ML-r²SCAN gives ThMgAl7BN10 [Cm] (at 300 K) a lattice thermal conductivity (c) of 17.9 W/(m K).

ML-r²SCAN predicts that orthorhombic V$_{6}$W$_{5}$Ir [Immm] has a cohesive energy with spin-orbit coupling of 6.27 eV/atom.